Predictions of a model fitted to DFT for real and hypothetical materials

crystal  space group  theory  remark  estimated energy band gap [eV]
cubic Pd3NaO4  Pm-3n  ML-hybrid DFT (HSE06)  -  0.00
orthorhombic Cd3K2Te4  Ibam  ML-hybrid DFT (HSE06)  -  2.29
triclinic Fe2VSe2Te2  P-1  ML-hybrid DFT (HSE06)  -  0.65
tetragonal Sr2GeAs2  P4/mbm  ML-hybrid DFT (HSE06)  -  0.00
trigonal HfNa2Si2TeO10  P-31c  ML-hybrid DFT (HSE06)  -  5.15
monoclinic Y15LuO24  C2  ML-DD-RSH-CAM  -  7.08
HfTi2Pd3N  Cmmm  ML-hybrid DFT (HSE06)  -  0.00
orthorhombic Hg2AlCsS4  I222  ML-hybrid DFT (HSE06)  -  2.96
Pb2IClF2  Pbca  ML-hybrid DFT (HSE06)  -  3.72
Ca4SrS5  I4/mmm  ML-G0W0 with spin-orbit coupling  -  4.24
Mg4TeS3  Pmn21  ML-hybrid DFT (HSE06)  -  3.85
C10H12N2O10Zn2  P21/c  ML-DD-RSH-CAM with spin-orbit coupling  -  7.01
trigonal CrLiK2H6  P-3m1  ML-GW (G0W0 from r²SCAN)  -  5.67
monoclinic Sn3K2Br8  C2/m  ML-hybrid DFT (HSE06)  -  3.23
monoclinic Sr6Te2Se3S  C2/m  ML-hybrid DFT (HSE06)  -  2.56
orthorhombic ZrGa2O5  Pbam  ML-hybrid DFT (HSE06)  -  4.80
triclinic C16H18N4O2  P-1  ML-hybrid DFT (HSE06)  -  3.68
C2H6CdO6  P21/c  ML-hybrid DFT (HSE06)  -  6.45
monoclinic Sr6Te5  C2/m  ML-hybrid DFT (HSE06)  -  0.00
rhombohedral Ga15InGd16O48  R-3  ML-hybrid DFT (HSE06)  -  5.60
trigonal NbRuBaO6  P312  ML-hybrid DFT (HSE06)  -  2.70
rhombohedral Li2RbSbBr6  R-3  ML-hybrid DFT (HSE06)  -  3.78
orthorhombic W5Fe5Cr2Cl3O24  P2_12_12_1  ML-hybrid DFT (HSE06)  -  2.72
orthorhombic WGa3N5  Cmc2_1  ML-hybrid DFT (HSE06)  -  2.35
monoclinic nickel metavanadate  C2/m  ML-GW (G0W0 from r²SCAN)  -  2.85
triclinic SnZr2O5  P-1  ML-hybrid DFT (HSE06)  -  2.46
orthorhombic ThBaSe3  Pnma  ML-hybrid DFT (HSE06)  -  2.23
Sm3Fe5Co2S12  P-42m  ML-hybrid DFT (HSE06)  4f levels left out  1.44
monoclinic WSn7O16  C2  ML-GW (G0W0 from r²SCAN)  -  0.75
rhombohedral Ta16Mg15O48  R3  ML-hybrid DFT (HSE06)  -  1.30
triclinic SnCdAg2Se3S  P1  ML-hybrid DFT (HSE06)  -  1.07
orthorhombic Mn3SeO4F2  Pnma  ML-hybrid DFT (HSE06)  -  4.15